Surrogate-model predictions

surrogate r²SCAN+rVV10 predicts that YSi (111) deposited on NbIr3 (100) has a W_sep of 4.72 J m-2. surrogate r²SCAN+rVV10 predicts that VTc (111) deposited on ScAl3N4 (010) [wurtzite (11-20)] (remark: this method failed a lab check: work of separation) has a W_sep of 2.93 J m-2. surrogate r²SCAN+rVV10 predicts that TiB2 (10-11) deposited on LaZn (110) has a W_sep of 2.68 J m-2. surrogate r²SCAN+rVV10 predicts that SrGa4 (103) deposited on MgCu2 (111) has a W_sep of 2.17 J m-2. surrogate r²SCAN+rVV10 gives Fm-3m Co2MnSi(111) on R-3m NaInSe2(10-11) (remark: this method failed a lab check: work of separation) a W_sep of 1.68 J m-2. surrogate r²SCAN+rVV10 gives Fm-3m Co2MnSn(111) on Cmcm BaPd(010) a W_sep of 1.96 J m-2. surrogate r²SCAN+rVV10 gives Ga4GeO8 (20-1) deposited on CaSe (100) a W_sep of 0.52 J m-2. surrogate r²SCAN+rVV10 gives Zr (10-11) deposited on NiSb (0001) a W_sep of 3.97 J m-2. surrogate r²SCAN+rVV10 predicts that P4/mmm NbRu(110) on I4/mcm Ta2Ni(110) has a W_sep of 5.45 J m-2. surrogate r²SCAN+rVV10 gives a Ca (111)/Ca-terminated CaSnO3 (010) (orthorhombic perovskite structure) stack (remark: this method failed a lab check: a work of adhesion's change between two substrates) a W_sep of 1.29 J m-2. surrogate r²SCAN+rVV10 predicts that Ti (0001) deposited on HfSiS (001) has a W_sep of 2.84 J m-2. surrogate r²SCAN+rVV10 predicts that HfSi (001) deposited on Sc2Si2O7 (110) (remark: this method failed a lab check: work of separation) has a W_sep of 1.17 J m-2.